Task: estimate the ML-r²SCAN result for Fr3Cr2H9 [No. 194].
Answer: conduction-band effective mass 1.90 m_0

Q: What does ML-r²SCAN give for Ba2Y2ZnGaPd6 [No. 194]?
A: The predicted energy gap is 0.00 eV.

Q: What does ML-r²SCAN give for the (11-20) surface plane of Cu3VTeS3 [No. 160] (from the bulk band edges)?
A: The IP is 4.46 eV.

Task: estimate the ML-r²SCAN result for Sc and K on each other's sites in KSc2AlSi4O12 [R3m] (charge: 0).
Answer: ΔE for site exchange of a nearby atom pair 4.84 eV

Task: estimate the ML-r²SCAN result for an Yb3Si5 contact on ZnO (0001).
Answer: specific interfacial energy -3.42 J m-2

Task: estimate the ML-r²SCAN+rVV10 result for amorphous 25Ga2O3–41.2ZrO2–33.8HfO2 (mol%) (remark: a learned potential made the glass).
Answer: mass per unit volume 6.53 g cm⁻³

Q: What does an ML model of a dielectric-dependent hybrid + SOC give for the β-Al0.75In0.5Ga0.75O3/β-AlGaO3 heterojunction on a (010) β-Ga2O3 substrate (remark: this method failed a lab check)?
A: The barrier height for holes going from β-Al0.75In0.5Ga0.75O3 to β-AlGaO3 is 0.05 eV.

Q: What does ML-HSE give for Sc2VS4(AsS4) [No. 119]?
A: The high-frequency dielectric constant is 7.06.

Task: estimate the ML-r²SCAN result for a single gallium impurity atom in Y [No. 194].
Answer: solution energy referenced to the solute's elemental chemical potential -0.95 eV

Q: What does ML-HSE give for the (10-10) surface plane of CsNiBr3 [No. 194] (from the bulk band edges)?
A: The IP is 6.23 eV.

Task: estimate the ML-r²SCAN result for a single calcium impurity atom in alpha-Ta.
Answer: solution energy referenced to the solute's elemental chemical potential 3.01 eV

Task: estimate the ML-r²SCAN result for a neutral Se vacancy in AgCd2InSe4 [I-42m] (Se-rich).
Answer: E_f 2.47 eV